Machine-learning estimates, not calculations

| Crystal | Functional | Remark | Result |
|---|---|---|---|
| NaHoS2(0001)/BaMg2As2(0001) | ML-r²SCAN+rVV10 | - | ideal work of separation (W_sep) 0.6 J/m^2 |
| TiGa3(101)/NiGe(001) | ML-r²SCAN+rVV10 | - | ideal work of separation (W_sep) 2.76 J/m^2 |
| CoAl(110)–SrF2(110) interface | ML-r²SCAN+rVV10 | this method failed a lab check: a work of adhesion's change between two substrates | separation work 0.46 J/m^2 |
| PaN(100)/Pt2Si(101) | ML-r²SCAN+rVV10 | - | ideal work of separation (W_sep) 3.1 J/m^2 |
| P63/mmc Tm(0001) on Pnma SrGd2O4(100) | ML-r²SCAN+rVV10 | this method failed a lab check: work of separation | ideal work of separation (W_sep) 1.81 J/m^2 |
| R-3c GaF3(01-12) on 4H SiC(0001)A | ML-r²SCAN+rVV10 | - | ideal work of separation (W_sep) 2.42 J/m^2 |
| P63/mmc WB2(0001) on Pm-3m LaMg(111) | ML-r²SCAN+rVV10 | - | ideal work of separation (W_sep) 3.01 J/m^2 |
| Ag2BaSnS4(010)/La3TaO7(110) | ML-r²SCAN+rVV10 | - | ideal work of separation (W_sep) 0.94 J/m^2 |
| TiN(100)/Na2PtO2(011) | ML-r²SCAN+rVV10 | this method failed a lab check: work of separation | ideal work of separation (W_sep) 0.77 J/m^2 |
| V3S(100)/NbTe4(110) | ML-r²SCAN+rVV10 | - | ideal work of separation (W_sep) 2.14 J/m^2 |
| LaScO3(100)/ScVO4(101) | ML-r²SCAN+rVV10 | - | ideal work of separation (W_sep) 1.5 J/m^2 |
| Ag(100)/AuZn(100) | ML-r²SCAN+rVV10 | - | ideal work of separation (W_sep) 2.23 J/m^2 |